Machine-learning estimates (not calculations).

We ran ML-r²SCAN on As6Ca3Hf2Zr [C2/m] and found that its imaginary part of the dielectric constant at a wavelength of 633 nm is 15.3.
When Ti3Mn2Nb7Co3Mo19 [P4/mmm] is calculated with ML-r²SCAN, the imaginary part of the dielectric constant at a wavelength of 633 nm is 30.3.
We ran ML-r²SCAN on MnPt8 [I4/mmm] and found that its imaginary part of the dielectric constant at a wavelength of 633 nm is 24.0.
We ran ML-r²SCAN on Au3Co7MnRh6Y18 [P4/nmm] and found that its imaginary part of the dielectric constant at a wavelength of 633 nm is 15.7.
We ran ML-r²SCAN on Ca2Pt3Sb2 [C2/m] and found that its imaginary part of the dielectric constant at a wavelength of 633 nm is 14.6.
When Ca2PdAl3 [R-3m] is calculated with ML-r²SCAN, the imaginary part of the dielectric constant at a wavelength of 633 nm is 12.9.
When Ge12Ir7La2 [P-6] is calculated with ML-r²SCAN, the imaginary part of the dielectric constant at a wavelength of 633 nm is 18.0.
We ran ML-r²SCAN on CaCu6PdRhTi [Pmmm] and found that its imaginary part of the dielectric constant at a wavelength of 633 nm is 23.8.
When Ca2Ga3LuPt4 [P2/m] is calculated with ML-r²SCAN, the imaginary part of the dielectric constant at a wavelength of 633 nm is 14.0.
We ran ML-r²SCAN on Th3S4Zn7 [C2/m] and found that its imaginary part of the dielectric constant at a wavelength of 633 nm is 18.6.
We ran ML-r²SCAN on Ta2Si3As [Pm] and found that its imaginary part of the dielectric constant at a wavelength of 633 nm is 14.8.
When LaSc3Si [R3c] is calculated with ML-r²SCAN, the imaginary part of the dielectric constant at a wavelength of 633 nm is 20.2.
We ran ML-r²SCAN on BaGeIr3PtSi6 [R-3m] and found that its imaginary part of the dielectric constant at a wavelength of 633 nm is 14.1.
When Ga3RhZr3 [C2/m] is calculated with ML-r²SCAN, the imaginary part of the dielectric constant at a wavelength of 633 nm is 16.5.
We ran ML-r²SCAN on Ba2PdPt3Si4 [P-4m2] and found that its imaginary part of the dielectric constant at a wavelength of 633 nm is 12.3.
We ran ML-r²SCAN on Ga4HfTi5 [P4/mmm] and found that its imaginary part of the dielectric constant at a wavelength of 633 nm is 20.7.
We ran ML-r²SCAN on Sc3Zr7As4 [C2/m] and found that its imaginary part of the dielectric constant at a wavelength of 633 nm is 18.8.
When GeHf2Si [Amm2] is calculated with ML-r²SCAN, the imaginary part of the dielectric constant at a wavelength of 633 nm is 19.2.
We ran ML-r²SCAN on Pd2Yb [Fd-3m] and found that its imaginary part of the dielectric constant at a wavelength of 633 nm is 19.7.
When CrCu4In [F-43m] is calculated with ML-r²SCAN, the imaginary part of the dielectric constant at a wavelength of 633 nm is 24.9.
When AlHfNi2Zn [Amm2] is calculated with ML-r²SCAN, the imaginary part of the dielectric constant at a wavelength of 633 nm is 18.6.
We ran ML-r²SCAN on HfMn2Mo8 [C2/m] and found that its imaginary part of the dielectric constant at a wavelength of 633 nm is 32.1.
We ran ML-r²SCAN+rVV10 on AgBaPdSb2 [I-4m2] and found that its imaginary part of the dielectric constant at a wavelength of 633 nm is 12.9.
When La3SbSe2 [P-3m1] is calculated with ML-r²SCAN+rVV10, the imaginary part of the dielectric constant at a wavelength of 633 nm is 4.4.
We ran ML-r²SCAN on AgCa2Pd2 [Immm] and found that its imaginary part of the dielectric constant at a wavelength of 633 nm is 10.5.
When Ba2W2N5 [C2/m] is calculated with ML-r²SCAN+rVV10, the imaginary part of the dielectric constant at a wavelength of 633 nm is 3.3.
When AuRu3Sr [I4mm] is calculated with ML-r²SCAN, the imaginary part of the dielectric constant at a wavelength of 633 nm is 30.2.
We ran ML-r²SCAN on Ag4F12K3 [R32] and found that its imaginary part of the dielectric constant at a wavelength of 633 nm is 0.9.
We ran ML-r²SCAN+rVV10 on Rb3Ag2PbBr9 [P-3m1] and found that its imaginary part of the dielectric constant at a wavelength of 633 nm is 1.3.
When ZrIr2ZnAl4 [I4/mmm] is calculated with ML-r²SCAN, the imaginary part of the dielectric constant at a wavelength of 633 nm is 18.3.
When La2Pd2Pt4Si [I4/mmm] is calculated with ML-r²SCAN, the imaginary part of the dielectric constant at a wavelength of 633 nm is 16.8.
We ran ML-r²SCAN on Cu2Rh [P-3m1] and found that its imaginary part of the dielectric constant at a wavelength of 633 nm is 20.9.